{"compound": "ZnScGaO4", "space_group": "#74", "method": "ML-r2SCAN", "hole mass (along c) [m_e]": 2.45}
{"compound": "CoNi3Sn4Sb8O24", "space_group": "I-4m2", "method": "ML-r2SCAN+U", "hole mass (along c) [m_e]": 8.3}
{"compound": "Zr2Mn2Al3F21", "space_group": "#72", "method": "ML-r2SCAN+U", "hole mass (along c) [m_e]": 18.5}
{"compound": "InCrSbO6", "space_group": "P42nm", "method": "ML-r2SCAN+U", "hole mass (along c) [m_e]": 5.3}
{"compound": "B2GeO5", "space_group": "#58", "method": "ML-r2SCAN+U", "hole mass (along c) [m_e]": 3.7}
{"compound": "RbIn(MoO4)2", "space_group": "#148", "method": "ML-r2SCAN", "hole mass (along c) [m_e]": 12.6}
{"compound": "Na2MnBi2O6", "space_group": "#58", "method": "ML-r2SCAN+U", "hole mass (along c) [m_e]": 1.23}
{"compound": "BaGa(BO3)F2", "space_group": "#11", "method": "ML-r2SCAN", "hole mass (along c) [m_e]": 9.2}
{"compound": "Pb3O2(OCs)Cl", "space_group": "#26", "method": "ML-r2SCAN+rVV10", "hole mass (along c) [m_e]": 1.97}
{"compound": "Sr5Nb4O15", "space_group": "P-6m2", "method": "ML-r2SCAN", "hole mass (along c) [m_e]": 7.9}
{"compound": "NaCuGaF6", "space_group": "#74", "method": "ML-r2SCAN", "hole mass (along c) [m_e]": 13.3}
{"compound": "boron monoselenide", "space_group": "#160", "method": "ML-r2SCAN+rVV10", "hole mass (along c) [m_e]": 0.31}